# Values estimated by a neural network for real and hypothetical materials (not calculations)

Formula & Space group & Functional & Spectral width of the hyperbolic regime [eV] \\
\hline
scandium zirconium tantalum nitride Sc$_2$Zr$_3$TaN$_6$ & No. 12 & ML-r²SCAN & 0.000 \\